{"compound": "Pu2Ba3Rb2PoTe2Se4", "space_group": "P21", "method": "ML-r²SCAN+rVV10", "electron effective mass m* [m₀]": 13.4}
{"compound": "lanthanum scandium telluride (LaSc3Te6)", "space_group": "P21/m", "method": "ML-r2SCAN", "electron effective mass m* [m₀]": 0.76}
{"compound": "Si10H15N9Zn", "space_group": "P-1", "method": "ML-r²SCAN+rVV10", "electron effective mass m* [m₀]": 1.27}
{"compound": "ThNa2K2As8Se4S10", "space_group": "P-1", "method": "ML-r2SCAN", "electron effective mass m* [m₀]": 1.51}
{"compound": "La2NBr3", "space_group": "P-1", "method": "ML-r²SCAN+rVV10", "electron effective mass m* [m₀]": 2.70}
{"compound": "Sb4O10SeH2", "space_group": "Pca21", "method": "ML-r2SCAN", "electron effective mass m* [m₀]": 1.45}
{"compound": "lithium iron oxide (Li3Fe2O5)", "space_group": "C2/c", "method": "ML-r²SCAN+U", "electron effective mass m* [m₀]": 3.1}
{"compound": "indium zirconium titanium nitride (InZr2TiN5)", "space_group": "Cmc21", "method": "ML-r2SCAN", "electron effective mass m* [m₀]": 0.78}
{"compound": "lithium silver fluoride (LiAg2F6)", "space_group": "P3", "method": "ML-r2SCAN", "electron effective mass m* [m₀]": 5.6}
{"compound": "KWO6P", "space_group": "Fddd", "method": "ML-r2SCAN", "electron effective mass m* [m₀]": 3.7}
{"compound": "HfZrBr8", "space_group": "C2", "method": "ML-r²SCAN+rVV10", "electron effective mass m* [m₀]": 3.3}
{"compound": "magnesium calcium chloride (Mg4CaCl10)", "space_group": "R-3m", "method": "ML-r²SCAN+rVV10", "electron effective mass m* [m₀]": 0.49}